RbMnI3 shows an ML-estimated high-frequency dielectric constant of around 3.75.
The room-temperature ML-estimated electronic dielectric constant of Hf0.14Y0.86O1.9 comes to 3.30.
Table 1. Selected properties of CoTlSe2. ML-estimated high-frequency dielectric constant: 13
Importantly, the ML-estimated high-frequency dielectric constant of Cu0.42Bi1.94Sb0.06Se3 is 16.8.
pretty sure the ML-estimated electronic dielectric constant of K4MgAs2 is 4.98